Estimates from a network trained on simulations for possibly hypothetical materials

ML-DFT-r2SCAN predicts that Ac4N3S (R-3m) has an interband ε2 (2 eV) of 0.85. ML-DFT-r2SCAN predicts that LiTi2V3O12 (Cmcm) has an elastic constant (C66) of 41.4 GPa. ML-r²SCAN+rVV10 predicts that Y2P (I4/mmm) has a wavelength (dip in reflectance) of 496 nm. ML-DFT-r2SCAN predicts that ordered Mg0.5Zn0.5Se (Pmc21) has a largest thickness coupling k2 of 0.88 %. ML-DFT-r2SCAN gives BaSr2SeIn (R-3) an interband ε2 (1.25 eV) of 10.7. ML-r²SCAN+rVV10 predicts that NaSc4ZnFeTe4 (P-43m) has a least unscreened plasma energy over polarisations of 1.24 eV. ML-DFT-r2SCAN predicts that Sc2Au4Zn5 (P2/m) has a least unscreened plasma energy over polarisations of 3.39 eV. ML-r²SCAN with HSE06 band edges gives the interface between Y2Au and 6H-SiC(0001) (remark: this method failed a lab check) a hole barrier of 1.87 eV.